Learned estimates of DFT results for materials that may not exist (not first-principles results)

Ba0.5Pb0.5HfO3/Sr0.5Ca0.5Zr0.5Hf0.5O3 on BaTiO3(001) was studied in an ML model of a dielectric-dependent hybrid with spin–orbit coupling (remark: this method failed a lab check), where its CBM of the second layer relative to the first layer equals 1.4 eV.
Within ML-r2SCAN, RbH2PO4 [R-3] is found to have an electron effective mass of 0.5 m_e.
BaGa2O4 [Cc] was studied in ML-r²SCAN, quasi-harmonic to first order, where its average linear CTE at 300 K (r2SCAN) equals 8 ppm/K.
S46Se54 glass was studied in ML-r²SCAN+D3 (remark: a learned potential made the glass), where its predicted E_gap (excl. tail states) equals 2.0 eV.
Cs5Mg3Tl3F14 [Pmmn] was studied in ML-r2SCAN, where its effective mass (holes) equals 2.4 m_e.
amorphous In38Nb35Sn27 oxide was studied in ML-r2SCAN (remark: a learned potential made the glass), where its static relative permittivity εr equals 18.
MgB10Se10S6 [P4_2/nbc] was studied in ML-DD-r²SCANH with spin-orbit coupling, where its predicted bandgap equals 3.0 eV.
the Ag(110)/LuNbO4(110) interface was studied in ML-r²SCAN+rVV10 with HSE06 band edges (remark: this method failed a lab check), where its n-type Schottky barrier equals 1.9 eV.